Machine-learned estimates follow: all values approximate what the named method would give, and none is a calculation or measurement. Some random noise has been added.

Evaluating the neutral-pair binding energy (positive when the pair is more stable than its separate neutral parts) for the nearest-neighbour pair of Sn substituting for Ge and one Ag atom in place of a host Ge atom in germanium with ML-predicted HSE06 gives about -0.1 eV.
Density functional theory with ML-predicted r2SCAN puts the bulk-to-interface segregation energy for Mg occupying one Si site at an interface site in the amorphous Ta0.8Zr0.2O2.4/SiGe3(001) stack (remark: an idealized interface; a learned potential made the glass) at about -2.0 eV.
Using ML-predicted HSE06, we find that the pair binding energy for the first-neighbour pair formed by Zr at a site normally held by Ge and the Fe_i defect in SiGe (F-43m) (remark: all defects neutral) is 1.6 eV.
Turning to an interstitial Zn atom adjacent to an extra Cr atom between lattice sites in SiGe, the ML-predicted HSE06 defect binding energy (pair and separate parts all uncharged, positive means bound) amounts to 0.68 eV.
Here the segregation energy (energy change on moving the dopant from inside the semiconductor to its most stable interface site) for Se occupying one Si site at the interface between HfNi2Si2 and Si(001) (remark: an idealized interface) is given by ML-predicted r2SCAN as -1.8 eV.
Q: What is the ML-predicted HSE06 defect-pair binding energy (all species neutral, positive for attraction) for a pair of adjacent defects in SiGe (F-43m) comprising vanadium at a site normally held by Si and substitutional Au on the Ge site? A: about 0.82 eV.
In this work, the separation energy per unit area (after relaxation, impurity kept on the side that minimizes the energy) for an interface holding 1.1e15 H atoms per square centimetre between Pb(001) and MnP-type NiSi(011) (remark: not checked against measurements) at the ML-predicted r2SCAN level is 0.1 J/m².
The short answer is that the ML-predicted HSE06 binding energy for bulk 2H-WS2 containing vanadium substituting for W and substitutional Te on the S site as nearest neighbours (remark: all defects neutral) is 0.5 eV.
For reference, the ML-predicted HSE06 pair stabilization energy (energy saved by combining two neutral defects into a neutral complex) for the Ag interstitial next to an extra Cu atom between lattice sites in HfSiO4 (I41/amd) is 0.1 eV.
The entry for the SbGaV complex in germanium records the ML-predicted HSE06 total complex binding energy (summed formation energies of the neutral constituents minus that of the neutral cluster) as 2.1 eV.
ML-predicted HSE06 puts the binding energy (separated minus paired, all defects neutral) for zinc-blende BAs with a single B vacancy sitting right next to W on the B sublattice at 0.5 eV.
Based on ML-predicted r2SCAN, the segregation energy (best interface site versus semiconductor bulk, negative values favour pile-up) for La on SiGe(001) with Ag at an interstitial site at the interface (remark: an idealized interface) is estimated at -2.7 eV.
Using ML-predicted HSE06, we find that the neutral-pair binding energy for B at an interstitial site adjacent to As occupying one Y site in Y2O3 (Ia-3) is 3.7 eV.
Density functional theory with ML-predicted r2SCAN puts the segregation energy per dopant atom for one Cl atom in an interstitial position sitting between the Ni2Si film and the Ge(001) surface (remark: an idealized interface) at -2.4 eV.
